Approximate values: calculated results with some random noise added.

The approximate r2SCAN prediction for the transition level above valence band (+2/+1) of Nb on Ti's site next to Y on Ti's site in anatase TiO2 (I41/amd) (remark: the host may rearrange around Nb_Ti–Y_Ti(+2)) is about 0.44 eV.
System: the In₀.₆₈₇₅Al₀.₂₅Ga₀.₀₆₂₅As₀.₅₆₂₅P₀.₄₃₇₅–In₀.₅Ga₀.₅As₀.₈₁₂₅P₀.₁₈₇₅ heterointerface grown on InP(001); functional: approximate HSE06 with spin–orbit coupling; electron barrier from the first layer into the second: -0.12 eV.
The approximate HSE06 with spin–orbit coupling number for the hole barrier from the first layer into the second of the CdS₁₋ₓTeₓ (x = 0.75)–CdTe heterointerface grown on CdTe(110) is -0.37 eV.
This section concerns hafnium interstitial migration in silicon carbide (SiC) (P6₃mc, 4H, 4+ charge state), whose migration barrier (within the (0 0 1) plane) in approximate r2SCAN is about 2.28 eV.
For cubic SrTiO₃(100) covered by kesterite Cu₂ZnSnS₄(100), the approximate r2SCAN+rVV10 with HSE06 band edges conduction offset (film less substrate) is 0.9 eV.
Our approximate HSE06 estimate of the shift of the band offsets (Al0.25Ga0.75N less GaN) for As replacing N at the interface between Al₀.₂₅Ga₀.₇₅N and the GaN(0001) substrate (2.85 x 10^14 cm^-2) is about -0.21 eV.
As for Al on Y's site next to Ca on Y's site in cubic Y2O3 (Ia-3), the binding energy (positive if they attract) (between neutral defects) with approximate HSE06 comes out at 0.6 eV.
In approximate r2SCAN+rVV10 with HSE06 band edges, the electron barrier from the lower sheet into the upper associated with PtSeTe on WSi2N4 is about -0.64 eV.
Property: free energy of segregation to grain boundaries; system: Al with S in solid solution (600 K); approximate r2SCAN value: -0.98 eV.
In approximate r2SCAN, the upper bound on the migration barrier (within the (0 1 0) plane) associated with copper interstitial migration in HZO (HfZrO₄) (Pc, ordered ferroelectric, 1+ charge state) is 1.37 eV.
When the InₓAl₁₋ₓAs (x = 0.5)–Al₀.₉₃₇₅Ga₀.₀₆₂₅As₀.₆₂₅Sb₀.₃₇₅ heterointerface grown on InP(110) is treated with approximate HSE06 with spin–orbit coupling, the electron barrier from the first layer into the second is about 0.3 eV.
The approximate r2SCAN+rVV10 with HSE06 band edges prediction for the conduction offset (film less substrate) of hexagonal InGaO₃(112̄0) covered by tetragonal AgAlSe₂(101) is 1.0 eV.
The transition level above valence band (+1/0) obtained with approximate PBE0 for the gallium-yttrium pair (Ga_Al–Y_Al) in wurtzite aluminum nitride (P6₃mc) is 0.50 eV.
For AlN/Al0.6875Ga0.3125N on AlN(0001) (remark: this method failed a lab check: barrier for holes), we find the approximate HSE06 with spin–orbit coupling hole barrier from the first layer into the second to be -0.17 eV.
Within approximate HSE06, the binding energy (positive if they attract) (Si_Ga(+1) + v_Zn(+1) → Si_Ga–v_Zn(+2)) for the silicon-vacancy pair (Si_Ga–V_Zn) in IGZO (InGaZnO₄) (P2/m, ordered alloy) (remark: the host may rearrange around Si_Ga–v_Zn(+2); a lower state of Si_Ga–v_Zn(+2) may be missing; the host may rearrange around v_Zn(+1); a lower state of v_Zn(+1) may be missing) comes to -0.3 eV.
